Estimates for ideal, clean interfaces

According to estimated r2SCAN+rVV10, P4/nmm AcOCl(001) on Pnnm CaCl2(100) has a work of separation of 0.51 J/m².